Properties predicted by machine learning for materials that may not exist (not calculations):

ML-r²SCAN+rVV10 run on amorphous 39Ta2O5·30.5Al2O3·21La2O3·9.5BaO (remark: a learned potential made the glass) finished: Young's modulus of elasticity = 94 GPa
ML-r²SCAN+rVV10 run on amorphous Si45Al33Hf16P6 oxide (remark: a learned potential made the glass) finished: Young's modulus of elasticity = 87 GPa